ML-r2SCAN meta-GGA predicts that orthorhombic Rb₄Al₂S₅ (Pna2₁) has an electron band mass of 0.36 m₀.
ML-r2SCAN+U gives triclinic ZnCu₂CrO₆ (P1) an electron band mass of 4.0 m₀.
ML-r2SCAN, without spin-orbit coupling, over all directions gives tetragonal Ba₃Y₂O₆ (I4/mmm) an electron band mass of 0.88 m₀.
ML-r2SCAN+U gives NaScTl2Mo2F12 (Fm-3m) an electron band mass of 0.76 m₀.